Surrogate-model predictions

[ML-HSE] polar orthorhombic hafnium oxide (Pca21), pair made of a substitutional Ti impurity at the Hf site and a substitutional Ba impurity at the Hf site (Ti(Hf)–Ba(Hf)): pairing energy (> 0 is attractive) for Fermi level at the host's own trapped hole's level = 0.16 eV
[ML-estimated HSE] α-alumina (R-3c), pair made of H at an interstitial site and a substitutional Fe impurity at the Al site (H(i)–Fe(Al)): pairing energy (> 0 is attractive) for Fermi level at the valence band maximum = -0.78 eV